A fitted model's guesses.

| Compound | Space group | Theory | E_coh per atom [eV atom⁻¹] |
|---|---|---|---|
| La3Pd2Ru3 | Cmcm, orthorhombic | ML-r²SCAN | 5.29 |
| Sc11Cd6Sb12 | C2/m, monoclinic | ML-r²SCAN+rVV10 | 3.77 |
| La4Ni3P | P4/mmm, tetragonal | ML-r²SCAN | 4.69 |
| Rh5Hg3 | Cmmm | ML-r²SCAN | 3.39 |
| LaCuMo | C2/m, monoclinic | ML-r²SCAN | 4.55 |
| ZnSc4Zr(AsO4)6 | C2/m | ML-r²SCAN | 5.32 |
| Ca3Co6Si5Ge6 | Cm, monoclinic | ML-r²SCAN | 4.43 |
| Y6SnTe2Rh2Au4 | P4mm, tetragonal | ML-r²SCAN | 4.85 |